Properties predicted by machine learning

| Crystal | Method | Remark | Predicted E_g (Tauc) [eV] |
|---|---|---|---|
| amorphous Si55Ta45 oxynitride with 29% N | ML-r2SCAN with HSE06's shift | a learned potential made the glass; this method failed a lab check | 3.76 |
| Te0.85Si0.15O2 glass | ML-r2SCAN with HSE06's shift | a learned potential made the glass; this method failed a lab check | 3.63 |
| amorphous Nb90P10 oxide | ML-r2SCAN with HSE06's shift | a learned potential made the glass; this method failed a lab check | 4.16 |
| Ge0.07As0.51Se0.42 glass | ML-r2SCAN with HSE06's shift | a learned potential made the glass; this method failed a lab check | 1.34 |
| Ta0.35Te0.38S0.27 glass | ML-r2SCAN with HSE06's shift | a learned potential made the glass; this method failed a lab check | 1.63 |
| As0.25Te0.41Se0.34 glass | ML-r2SCAN with HSE06's shift | a learned potential made the glass; this method failed a lab check | 0.88 |
| Si0.7Ca0.16Al0.14O1.77 glass | ML-r2SCAN with HSE06's shift | a learned potential made the glass; this method failed a lab check | 6.88 |
| Zr0.75Al0.15Sc0.1O1.875 glass | ML-r2SCAN with HSE06's shift | a learned potential made the glass; this method failed a lab check | 5.19 |
| Al0.43Si0.38Zr0.19O1.785 glass | ML-r2SCAN with HSE06's shift | a learned potential made the glass; this method failed a lab check | 5.69 |
| Nb0.69Si0.22Te0.09O2.345 glass | ML-r2SCAN with HSE06's shift | a learned potential made the glass; this method failed a lab check | 4.16 |
| amorphous Si96Hf4 oxynitride with 28% N | ML-r2SCAN with HSE06's shift | a learned potential made the glass; this method failed a lab check | 5.02 |
| amorphous B73N27 oxide | ML-r2SCAN with HSE06's shift | a learned potential made the glass; this method failed a lab check | 5.02 |
| amorphous Cu51Ti49 oxide | ML-r2SCAN with HSE06's shift | a learned potential made the glass; this method failed a lab check | 3.67 |
| Ge0.43Si0.19Se0.14S0.24 glass | ML-r2SCAN with HSE06's shift | a learned potential made the glass; this method failed a lab check | 0.95 |
| Sc0.71Al0.14Zr0.12Ti0.03O1.575 glass | ML-r2SCAN with HSE06's shift | a learned potential made the glass; this method failed a lab check | 4.97 |
| amorphous Sb44P6Te37Se13 | ML-r2SCAN with HSE06's shift | a learned potential made the glass; this method failed a lab check | 0.63 |
| AlGeHfOxNy glass (Al:Ge:Hf = 61:21:18, O:N = 50:50) | ML-r2SCAN with HSE06's shift | a learned potential made the glass; this method failed a lab check | 3.91 |
| As0.35Sb0.1P0.11S0.44 glass | ML-r2SCAN with HSE06's shift | a learned potential made the glass; this method failed a lab check | 1.47 |
| amorphous Ta56Hf22Fe13Sr9 oxide | ML-r2SCAN with HSE06's shift | a learned potential made the glass; this method failed a lab check | 4.59 |
| amorphous Ta64Zr19Al17 oxide | ML-r2SCAN with HSE06's shift | a learned potential made the glass; this method failed a lab check | 4.78 |
| Hf0.26Ga0.11Si0.32Se0.31 glass | ML-r2SCAN with HSE06's shift | a learned potential made the glass; this method failed a lab check | 1.91 |
| La0.64Sc0.36O1.5 glass | ML-r2SCAN with HSE06's shift | a learned potential made the glass; this method failed a lab check | 5.10 |
| amorphous Al57Bi36Y7 oxide | ML-r2SCAN with HSE06's shift | a learned potential made the glass; this method failed a lab check | 3.82 |
| amorphous As11Te58Se31 | ML-r2SCAN with HSE06's shift | a learned potential made the glass; this method failed a lab check | 0.67 |